Properties predicted by machine learning for known or invented materials:

Q: What does ML-r2SCAN+U give for LiCrPO4 in P1?
A: The incompressibility is 80 GPa.

Task: estimate the ML-RPBE result for a (0001) slab of Sb2Pa3Te in P-3m1.
Answer: DFT-RPBE adsorption energy E_ads of N -2.09 eV

Q: What does ML-r2SCAN+rVV10 give for a (100) slab of Ba6Rh2P in C2/m?
A: The work function is 2.50 eV.

Task: estimate the ML-r²SCAN result for the (012) surface of Gd(SeO3)Cl in Pnma (from the bulk band edges).
Answer: IP 7.78 eV

Q: What does ML-r2SCAN with HSE06 band edges give for a ZrIr3/diamond(110) Schottky junction (remark: this method failed a lab check)?
A: The Ec − EF at the interface is 4.29 eV.

Q: What does ML-r2SCAN with HSE06 band edges give for a substitutional bismuth impurity at the thorium site in thoria in Pca21 (under the most favorable growth conditions for the defect) (remark: further charges may be stable)?
A: The formation energy with the Fermi level at midgap is 0.25 eV.

Q: What does ML-r²SCAN give for a (013) slab of Lu3Tb4Ge4 in Immm?
A: The E_surf is 1.22 J/m².

Q: What does ML-r2SCAN+U give for Ca2V3Co3P4O22 in C2?
A: The incompressibility is 117 GPa.

Task: estimate the ML-r²SCAN result for a neutral oxygen-site vacancy in Sr2CuVO6 in Fm-3m (oxygen chemical potential at its upper limit).
Answer: formation energy 0.45 eV

Q: What does ML-GW (G₀W₀@HSE06) give for Ag2SrZnBr4 in I-42m?
A: The predicted energy band gap is 2.85 eV.

Q: What does ML-r²SCAN give for monocalcium aluminate in P42/m?
A: The shear modulus is 60 GPa.

Q: What does ML-r2SCAN+rVV10 with HSE06 band edges give for the orthorhombic AlInN2(010) [wurtzite (10-10)]/cubic zinc gallate (111) interface?
A: The valence-band offset (AlInN2 minus ZnGa2O4) is 1.56 eV.

Task: estimate the ML-r²SCAN result for yttrium mononitride in Fm-3m (remark: without LO-TO splitting).
Answer: highest optical phonon frequency at Γ 214 cm^-1

Task: estimate the ML-r2SCAN+rVV10 result for Nb88Ge7S5 glass (remark: a learned potential made the glass).
Answer: E-modulus 122 GPa

Task: estimate the ML-r²SCAN result for RaB4O7 in Pmn21.
Answer: average electron effective mass 1.04 m_0

Q: What does ML-r²SCAN give for Mg2BaGe in P4/mmm?
A: The incompressibility is 33.9 GPa.